ML estimates.

## RbHoSe$_2$(10$\bar{1}$4) grown on Ge(110), coincidence cell 2
ML-r2SCAN+rVV10 results
remark: this method failed a lab check
work of separation: 0.55 J/m²

## monoclinic Ba$_3$Sr$_2$Au$_2$ (#12), (001) face
ML-DFT-r2SCAN results
work function: 2.44 eV